Machine-learning estimates, not calculations

crystal, symmetry, system, functional, E_bind (positive means attraction) for Vac_Ga[−] + Be_i[2+] → (Vac_Ga-Be_i)[+] [eV]
wurtzite GaN, P63mc, vacancy of Ga next to interstitial Be, ML-HSE, 3.5